Approximate values: calculated results with some random noise added.

Turning to platinum interstitial migration in ZrSiO4 (I4_1/amd, #141, zircon-type, 2+ charge state), the approximate r²SCAN energy barrier for migration along [0 0 1] amounts to about 1.13 eV.
The approximate HSE value of the association energy (positive means attraction) for Fermi level at the conduction band minimum for Ca_Zr–Nb_Zr in monoclinic ZrO2 (P2_1/c, #14) is about -0.63 eV.
For Fe migration by the interstitial mechanism in ZrSiO4 (I41/amd, zircon-type, charge +3, unpaired electrons: 5), the energy barrier for migration along [0 0 1] at the approximate HSE level of theory is about 0.6 eV.
The value we adopt for the approximate r²SCAN energy change on moving the impurity from bulk germanium to the interface of N_Ge at the GaAs/Ge(001) heterointerface (incorporated dose: 0.78x10^14 at/cm2) is -0.5 eV.
For reference, the approximate HSE metastable ε(2+/1+) − Ev for As on Si's site next to interstitial Cl in diamond cubic Si (Fd-3m) is 0.63 eV.
Next is a solid solution of arsenic in tungsten at a temperature of 550 K, where approximate r²SCAN puts the ΔG_seg (bulk → GB) at about -1.94 eV.
For monolayer GaTe stacked on monolayer ZrSe3 (remark: this method failed a lab check: barrier for holes), the approximate r2SCAN+rVV10 with HSE06 band edges Ev(ZrSe3) - Ev(GaTe) is -0.25 eV.
The approximate HSE06 with spin–orbit coupling prediction for the Ec(Al0.375Ga0.625Sb) - Ec(AlAs0.1875Sb0.8125) of the AlAs1−xSbx (x = 0.8125)/AlxGa1−xSb (x = 0.375) heterojunction on In0.125Ga0.875Sb(001) is 0.35 eV.
What does approximate r²SCAN give for the unrelaxed interfacial separation energy per unit area of the crystalline Hf3NbN4–Al2O3 interface, interfacial oxygen 4.5 nm⁻² (remark: a learned potential made the glass)? about 4.97 J/m².
The entry for a CdZnTe2(100) [P-4m2] [zincblende (110)]/Sb2Te3(0001) [R-3m] heterostructure records the approximate r2SCAN+rVV10 with HSE06 band edges Ec(CdZnTe2) - Ec(Sb2Te3) as about 0.51 eV.
Method: approximate r²SCAN; property: segregation energy per defect; structure: Cu Σ11(113) GB + O_i (site 1) + C_Cu (loose site); value: about -1.0 eV.
Within the approximate r²SCAN approximation, the association energy (positive means attraction) for B_Si′ + Na_i′ → (B_Si–Na_i)′′ for B_Si–Na_i in quartz (SiO2) (P3_221, #154) (remark: the host may rearrange around B_Si–Na_i(-2); some electrons of B_Si–Na_i(-2) may be the host's own; the host may rearrange around Na_i(-1)) takes the value -0.28 eV.
Note that the approximate r²SCAN association energy (positive means attraction) for N_O^{•••} + Ta_Hf^{•} → (N_O–Ta_Hf)^{••••} for N on O's site next to Ta on Hf's site in HfZrO4 (Pc, an ordered alloy) is -0.57 eV.
The approximate r2SCAN+rVV10 with HSE06 band edges number for the Ev(AlGaN2) - Ev(InTaO4) of an AlGaN2(010) [Pmc2_1] [wurtzite (10-10)]/InTaO4(010) [P2/c] heterostructure is 1.46 eV.
For the InxAl1−xP (x = 0.4375)/AlAs1−xPx (x = 0.3125) heterojunction on GaAs(001), the Ev(In0.4375Al0.5625P) - Ev(AlAs0.6875P0.3125) expected from approximate HSE06 with spin–orbit coupling is -0.06 eV.
Result for N migration by the interstitial mechanism in GaSb (F-43m, zinc-blende, charge -1) (remark: r2SCAN's barrier changed by -0.35 eV from the smaller supercell to the larger, so it may not be converged in the cell's size; The final single points moved r2SCAN's barrier by +0.31 eV, so it depends on the k-points, or on which electronic state a run finds), approximate HSE level, three-dimensional migration energy: 1.23 eV.
According to approximate r²SCAN, the GB segregation energy at the energetically preferred site for a solid solution of barium in gold at a temperature of 550 K equals about -1.78 eV.
